Estimates from a network trained on simulations for possibly hypothetical materials (not first-principles results):

With an ML model of a dielectric-dependent hybrid + spin-orbit coupling, we obtain for LaSc0.25Al0.75O3/AgNb0.5Ta0.5O3, strained to LSAT (001) (remark: this method failed a lab check) an electron barrier from the first layer into the second of -2.61 eV.

With ML-r²SCAN+rVV10, we obtain for Ba3CaSc2Te6 (space group No. 12) a plasma frequency of 2.74 eV.

Calculations on InGaP2(110) contacted by RhSi with ML-DFT-r2SCAN yield an interface energy of 1.14 J/m².

With ML-r²SCAN+rVV10 with HSE06 band edges, we obtain for 1L SnSe/Sb(01-12) (remark: this method failed a lab check) an electron barrier of 0.85 eV.

Calculations on Nd6Li6Hf4Ti3S18 (space group P-1) with ML-DFT-r2SCAN yield a bulk modulus of 79 GPa.

With ML-DFT-r2SCAN, we obtain for NiZn3Zr2 (space group No. 25) an estimated band gap of 0.00 eV.

With ML-DFT-r2SCAN, we obtain for IrSnV6 (space group No. 200) a bulk modulus of 202 GPa.

Calculations on N on Si's site in Os2Si3 (space group Pbcn) with ML-DFT-HSE06 (remark: further charges may be stable) yield a transition level above valence band (0/-1) of 0.89 eV.

With ML-DFT-r2SCAN, we obtain for glassy Mg0.59Ti0.32Sc0.09O1.365 (remark: a learned potential made the glass) an estimated gap with tail states of 3.32 eV.

Calculations on CaTl deposited on amorphous Al2O3, with 7 interfacial O atoms per nm² with ML-DFT-r2SCAN (remark: a learned potential made the glass) yield a unrelaxed work of separation of 2.77 J/m².

Calculations on Co2Sr2O7·2H2O (space group P21/c) with ML-r²SCAN+U yield an estimated band gap of 1.13 eV.

Calculations on 1L MoS2/Mo(100) with ML-r²SCAN+rVV10 yield a unrelaxed work of separation of 2.69 J/m².

Calculations on Ge2Li2Se2Te (space group No. 166) with ML-r²SCANh (remark: without LO-TO splitting) yield a top optical phonon of 329 cm⁻¹.

Calculations on C12H14N4 (space group No. 2) with ML-r²SCAN+rVV10 yield a shear modulus of 5.9 GPa.

Calculations on La on Ba's site in Ba5Si2N6 (space group P212121) with an ML model of the study of a defect (r²SCAN, against HSE06's band edges, with one trapped carrier's self-interaction removed) (remark: further charges may be stable) yield a defect's formation energy in mid-gap, under the growth that favours it of -0.32 eV.

Calculations on AuHg3InLa (space group No. 69) with ML-DFT-r2SCAN yield a resistivity at 300 K of 53 μΩ cm.

Calculations on the (170) surface of NaTbZnSe3 (space group Cmcm) with ML-r²SCAN+rVV10 yield a surface energy of 0.51 J/m².

With ML-DFT-r2SCAN, we obtain for AsCaPt3 (space group No. 229) a resistivity at 300 K of 77 μΩ cm.

Calculations on a hexagonal Ti(0001) contact on hexagonal MoS2(0001) with ML-r²SCAN+rVV10 with HSE06 band edges (remark: this method failed a lab check) yield an electron barrier of 0.69 eV.

With ML-r²SCAN+rVV10 with HSE06 band edges, we obtain for a H_i center in gallium antimonide (space group No. 216) (growth conditions giving the lowest defect formation energy) (remark: further charges may be stable) a formation energy with Fermi level in mid gap of 2.02 eV.

With ML-DFT-r2SCAN, we obtain for C15Hf12TiZr2 (space group No. 11) a bulk modulus of 244 GPa.

Calculations on the cubic InAs(110)/tetragonal AlGaAs2(100) [zincblende (110)] interface with ML-r²SCAN+rVV10 with HSE06 band edges yield a valence offset (film less substrate) of 0.16 eV.

With ML-r²SCAN+rVV10 with HSE06 band edges, we obtain for an orthorhombic PtSi(101) contact on antifluorite Li2O(111) (remark: this method failed a lab check) an electron barrier of 4.19 eV.

Calculations on Br6CoKY (space group No. 5) with ML-r²SCAN+U+rVV10 yield a hole mass of 5.4 m_e.

With ML-r²SCAN+rVV10, we obtain for rhombohedral PtTe(0001) deposited on PbFCl-type BaHCl(001) (remark: this method failed a lab check) a work of separation of 0.27 J/m².

With ML-DFT-r2SCAN, we obtain for Pd3Au4 (space group I4/mmm) an energy of formation of -0.08 eV per atom.

Calculations on sodium selenide(331) surface (space group No. 225) (from the bulk band edges) with ML-DFT-r2SCAN yield an ionization potential of 4.72 eV.

Calculations on NP2Rh6Se3(100) surface (space group No. 12) with ML-DFT-r2SCAN yield a surface energy of 0.61 J/m².

Calculations on In2AsP(001) contacted by Hf3Rh5 with ML-DFT-r2SCAN yield an interface energy of 0.65 J/m².

With ML-r²SCAN+rVV10, we obtain for Ag2InGaO4 (space group I-4) a hole mass of 3.00 m_e.

With ML-r²SCAN with hybrid band edges, we obtain for amorphous Be0.5Hf0.5O0.91N0.39 on 4H-SiC (remark: a learned potential made the glass; this method failed a lab check) an electron barrier of 0.54 eV.

Calculations on CeHg3Te2SeBr3 (space group C2/c) with ML-DFT-r2SCAN yield an electronic permittivity by r2SCAN of 6.11.